## Hf2Ti9Te2Pt2N6 (space group C2/m), (010) surface
ML-DFT-r2SCAN results
adsorption energy of F by r2SCAN: -2.05 eV

## Ra$_{2}$Bi$_{2}$O$_{5}$ (space group P2$_{1}$/m, no. 11)
ML-DFT-r2SCAN results
remark: without LO-TO splitting
top optical phonon: 644 cm⁻¹

## La$_{5}$SnPd$_{6}$ (space group I4/mmm, no. 139)
ML-DFT-r2SCAN results
energy of formation: -0.82 eV per atom

## IrRe in contact with a-SiO$_{2}$
ML-DFT-r2SCAN results
remark: a learned potential made the glass
unrelaxed work of separation: 0.83 J/m²

## PtZn$_{6}$Te$_{2}$ (space group P$\bar{3}$m1, no. 164)
ML-r2SCAN+D4 results
shear modulus: 15.0 GPa

## InBi/4H-SiC(000$\bar{1}$) Schottky contact
ML-r2SCAN with HSE06 band edges results
remark: this method failed a lab check
electron barrier: 2.56 eV

## NaLa2S3 (space group P-3m1), (01-13) surface
ML-DFT-r2SCAN results
work function: 2.44 eV

## Mg2Zn2In (space group P4/mbm), (201) surface
ML-DFT-r2SCAN results
adsorption energy of CH3 by r2SCAN: 0.63 eV

## In$_{0.25}$Al$_{0.75}$As$_{0.4375}$P$_{0.5625}$/AlP heterojunction, (001) orientation, at the in-plane lattice constant of GaAs
ML-HSE06 + SOC results
remark: this method failed a lab check
electron barrier from the first layer into the second: -0.39 eV

## rhombohedral RbLuO$_{2}$(10$\bar{1}$4) on a tetragonal AgGaSe$_{2}$(101) substrate
ML-r2SCAN+rVV10 with HSE06 band edges results
valence offset (film less substrate): -0.64 eV

## crystalline HfAlN$_{2}$ in contact with a-Al$_{2}$O$_{3}$
ML-DFT-r2SCAN results
remark: a learned potential made the glass; this method failed a lab check
effective work function: 3.44 eV

## CaAl$_{2}$Si$_{2}$ (space group P$\bar{3}$m1, no. 164), (0001)-oriented surface
ML-DFT-PBEsol results
work function: 3.87 eV